These calculated values have been blurred a little, so none is exact

formula	symmetry	system	theory	remark	result
NiSi	Pnma	Mn on the Ni site paired with a Ni vacancy, orthorhombic	approximate r2SCAN	-	hopping barrier for long-range diffusion (in all three dimensions) 2.32 eV
ZnTe	F-43m	P migration by the vacancy mechanism, zinc-blende, on Te's site, paired with a vacancy of Te, charge +1	approximate r2SCAN	-	long-range migration barrier (in all three dimensions) 2.95 eV
silicon	-	C on Si's site next to Pt on Si's site	approximate HSE06	-	ε(0/-1) referenced to the valence band edge 0.98 eV
monoclinic HfO2	-	Mg_Hf substitutional defect immediately neighbouring one Lu atom in place of a host Hf atom	approximate HSE06	the host may rearrange around Lu_Hf–Mg_Hf(+1); the host may rearrange around Mg_Hf(+1)	energy lowering upon pairing, Lu_Hf(0) + Mg_Hf(+1) → Lu_Hf–Mg_Hf(+1) 0.68 eV
Ge	-	Zn atom at an interstitial site [+2], diamond-cubic	approximate r2SCAN	-	kinetic barrier to long-range diffusion (in all three dimensions) 0.15 eV
β-Ga2O3	-	Li_Ga-Ti_Ga pair	approximate HSE06	-	defect-pair binding energy for Li_Ga(-2) + Ti_Ga(+1) → Li_Ga–Ti_Ga(-1) 1.44 eV
periclase (MgO)	-	Ga on Mg's site next to a vacancy of O	approximate HSE06	-	transition level for +2/+1 relative to the VBM 2.48 eV
zinc-blende GaAs	-	Si replacing a Ga atom beside an In_Ga substitution	approximate HSE06	-	binding energy in the neutral charge state -0.11 eV
tetragonal SrTiO3	-	Mg on Ti's site next to interstitial H	approximate HSE06	sensitive to the host's soft mode; the perfect host can distort, which the reference lacks; the host may rearrange around Mg_Ti–H_i(+1); the host may rearrange around Mg_Ti(0)	charge-conserving binding energy for Mg_Ti(0) + H_i(+1) → Mg_Ti–H_i(+1) 0.28 eV
BeO	P63mc	Zr(i) with charge +4, wurtzite	approximate r2SCAN	In r2SCAN a form with the displaced host atom further from the guest, or the host further rearranged, lies up to 0.1 eV below the lowest compact form	migration enthalpy (in all three dimensions) 1.54 eV
4H-silicon carbide	-	Cl atom occupying a C lattice site neighboring a vanadium atom occupying a Si lattice site	approximate DFT-HSE06	-	binding energy (positive if they attract) (between neutral defects) 2.13 eV
zircon, ZrSiO4	-	single H interstitial next to F substituting for O	approximate HSE06	-	binding energy (positive if they attract) (F_O(0) + H_i(-1) → F_O–H_i(-1)) 1.06 eV
monoclinic ZrO2	-	complex of Si at a Zr site and Ta at a Zr site	approximate HSE06	-	binding energy (Fermi level at mid-gap) 0.35 eV
HfZrO4	Pc	nearest-neighbour configuration of one La atom in place of a host Zr atom and the C_O substitutional defect, an ordered alloy	approximate HSE06	-	transition level for +1/0 relative to the VBM 3.67 eV
InGaZnO4	P2/m	Al_Ga-V_Zn pair, an ordered alloy	approximate HSE06	the host may rearrange around Al_Ga–v_Zn(+1); a lower state of Al_Ga–v_Zn(+1) may be missing; Al_Ga–v_Zn can rearrange into a lower defect; the host may rearrange around v_Zn(+1); a lower state of v_Zn(+1) may be missing	pair binding energy for a Fermi level at the valence band's top 0.14 eV
wurtzite GaN	-	missing Ga atom beside substitutional B on the Ga sublattice	approximate HSE06	B_Ga–v_Ga can rearrange into a lower defect	transition level above valence band (+1/0) 0.75 eV